Estimates from a network trained on simulations for known or invented materials.

Crystal, Symmetry, System, Theory, Percent of lattice heat conduction due to interband phonon tunneling
tetragonal K3Sr2LiAlCl11, No. 139, for T = 300 K, ML-r2SCAN+rVV10, 43
monoclinic BaRaSrZr4CdO12, No. 8, for T = 300 K, ML-r²SCAN, 33
FeTeS, Pmn21, at 300 K, ML-r²SCAN, 0
monoclinic Na3Y(BO3)2, No. 14, for T = 300 K, ML-r²SCAN, 47
rhombohedral Mg5Te4S, No. 160, for T = 300 K, ML-r2SCAN+rVV10, 1
Y3InO6, R-3, at 300 K, ML-r²SCAN, 4
triclinic Rb4Ge4P4S3, No. 2, for T = 300 K, ML-r2SCAN+rVV10, 20
ZnS2O6F2, P-3, at 300 K, ML-r2SCAN+rVV10, 16
tetragonal ZnMnGa4Se8, No. 81, for T = 300 K, ML-r2SCAN+rVV10, 2
hexagonal Te2Se2O3, No. 190, for T = 300 K, ML-r²SCAN, 15
monoclinic Y2TiO6, No. 14, for T = 300 K, ML-r²SCAN, 13
triclinic EuFeUO6, No. 1, for T = 300 K, ML-r2SCAN+U, 11